Re(0001) bonded to BaO-terminated cubic perovskite-structured BaZrO3(001) was studied in ML-r2SCAN+rVV10 (remark: this method failed a lab check), where its work of separation equals 0.86 J/m². Within ML-r2SCAN+rVV10, NiAl(110) bonded to anti-anatase-structured Mo2N(100) (remark: this method failed a lab check) is found to have a work of separation of 3.09 J/m².